Approximate values: calculated results with some random noise added.

We report the approximate HSE06 metastable transition level below conduction band (0/-1) for a nearest-neighbor Hᵢ–P_Si pair in Si₂N₂O (No. 36) as 0.82 eV.
With approximate HSE06, the metastable transition level below conduction band (-1/-2) for Sc on Hf's site next to Y on Zr's site in HfZrO4 (Pc, an ordered alloy) is about 4.80 eV.
The entry for a nearest-neighbor Sr_Zr–Ge_Zr pair in monoclinic ZrO₂ (remark: the host may rearrange around Ge_Zr–Sr_Zr(0)) records the approximate HSE06 metastable transition level below conduction band (0/-1) as 3.51 eV.
The approximate HSE06 number for the metastable transition level below conduction band (0/-1) of a nearest-neighbor Si_Sc–N_O pair in cubic Sc₂O₃ (No. 206) is about 0.29 eV.
With the approximate HSE06 functional, the metastable transition level below conduction band (-3/-4) for a nearest-neighbor Ta_Hf–F_O pair in ordered Hf₀.₅Zr₀.₅O₂ (No. 7, long-range-ordered alloy) works out to 0.36 eV.
Modelling Al on Si's site next to interstitial H in HfSiO4 (I41/amd) with approximate HSE06, one finds that the metastable transition level below conduction band (-1/-2) is 3.21 eV.
The approximate HSE06 number for the metastable transition level below conduction band (-1/-2) of a nearest-neighbor P_Si–B_Si pair in beta-Si₃N₄ (No. 176) is 2.49 eV.
The metastable transition level below conduction band (-2/-3) that approximate HSE06 assigns to Mg on Hf's site next to Ta on Hf's site in HfZrO4 (Pc, an ordered alloy) is 0.07 eV.
